Surrogate-model predictions

ML-estimated HSE06 hybrid DFT predicts that the Li_Ga–W_Ga pair in α-gallium(III) nitride has a pairing energy for Li_Ga^{-2} + W_Ga^{+1} → (Li_Ga–W_Ga)^{-1} (positive means attraction) of 1.23 eV.
surrogate HSE06 hybrid DFT gives the Cu_Hf–Mg_Hf pair in monoclinic hafnia a pairing energy for Fermi level at the host's own trapped hole's level (positive means attraction) of 0.48 eV.
surrogate HSE06 hybrid DFT predicts that the Be_Hf–Ta_Hf pair in HZO (space group Pc, no. 7) (an ordered alloy) has a pairing energy for Be_Hf^{0} + Ta_Hf^{+1} → (Be_Hf–Ta_Hf)^{+1} (positive means attraction) of 0.4 eV.
estimated HSE06 hybrid DFT gives the V_Ti–Be_i pair in anatase (titania) a pairing energy for Fermi level at the host's own trapped hole's level (positive means attraction) of 0.86 eV.
ML-HSE06 hybrid DFT predicts that the La_In–Ni_i pair in CuAu-I ordered As2GaIn (an ordered alloy) has a pairing energy for Fermi level at the valence band maximum (positive means attraction) of 0.11 eV.
ML-predicted HSE06 hybrid DFT gives Fe on Si's site next to Y on Si's site in β-Si3N4 (space group P63/m) a pairing energy for Fe_Si^{0} + Y_Si^{-1} → (Fe_Si–Y_Si)^{-1} (positive means attraction) of 0.45 eV.
estimated HSE06 hybrid DFT predicts that the K_i–O_i pair in α-quartz silicon dioxide (space group P3221, no. 154) has a pairing energy for Fermi level at the valence band maximum (positive means attraction) of -0.76 eV.
surrogate HSE06 hybrid DFT gives a complex of an Ag substitutional and vanadium at an interstitial site in diamond cubic silicon a pairing energy for Fermi level in the middle of the gap (positive means attraction) of 1.63 eV.